interface of calcium stannate with BiYO3, (001) orientation, at the in-plane lattice constant of PbHf0.25Ti0.75O3 | an ML model of a dielectric-dependent hybrid with spin–orbit coupling (remark: this method failed a lab check) | valence band offset of the first layer with respect to the second layer: -1.9 eV
glassy AlHfON (29.3 at.% Al, 13.2 at.% Hf, 32.2 at.% O and 25.3 at.% N) | ML-r2SCAN+rVV10 (remark: a learned potential made the glass) | ρ: 5.7 g/cm³
TlCuHgSiSe4 (space group I-4), Tl vacancy | ML-DFT-HSE06 (remark: further charges may be stable) | acceptor ionization energy (0/1−): 0.0 eV
rhombohedral barium hexafluoronickelate(IV) (11-20)/zircon-type zirconium silicate (100) | ML-r2SCAN+rVV10 with HSE06 band edges | valence band offset of the film with respect to the substrate: -2.0 eV
CuAlS2 (space group I-42d), copper vacancy migration, ion charge: 1, path: the easiest | ML-HSE06 on a learned potential's paths | activation energy for migration: 0.9 eV
La3In8Te8As4Au (space group P21) | ML-DFT-HSE06 | estimated band gap: 0.9 eV
Cs2HgCdBr6 (space group P63/mmc) | ML-DFT-r2SCAN (remark: without LO-TO splitting) | ω_max(Γ): 197 cm⁻¹
(021) W5Nb surface (space group Cmmm) | ML-r2SCAN+rVV10 | surface energy: 3.8 J/m²
CoSi2 on CdZnTe2(110) | ML-DFT-r2SCAN | interface energy: 1.5 J/m²
Cs3Ba3Al2P7N4 (space group C2/c) | ML-DFT-HSE06 | estimated band gap: 2.1 eV
orthorhombic ruthenium diantimonide (101)/tetragonal magnesium fluoride (100) stack | ML-r2SCAN+rVV10 (remark: this method failed a lab check) | work of separation W_sep: 0.4 J/m²
ML zirconium nitride chloride in contact with hafnium (10-10) | ML-r2SCAN+rVV10 with HSE06 band edges (remark: this method failed a lab check) | n-type Schottky barrier height: -0.2 eV
4H-SiC covered by Al0.6Sc0.4O0.91N0.39 | ML-r2SCAN with hybrid band edges (remark: a learned potential made the glass; this method failed a lab check) | ΔEc (insulator relative to the semiconductor): 0.6 eV
Rb10Ni10Te3Se2O30 (space group Amm2) | ML-r2SCAN+U | bulk modulus K: 53 GPa
Cu (space group Fm-3m), single ruthenium impurity atom | ML-DFT-r2SCAN | solution energy E_sol (elemental solute reference): 1.1 eV
BAs (space group F-43m), Si on B's site | ML-DFT-HSE06 (remark: further charges may be stable) | trap level Et − Ev (1+/0): 1.8 eV